amorphous (SrO)0.602(SiO2)0.323(Y2O3)0.075 by ML-r²SCAN+rVV10 (remark: a learned potential made the glass) => formation energy per atom -3.32 eV per atom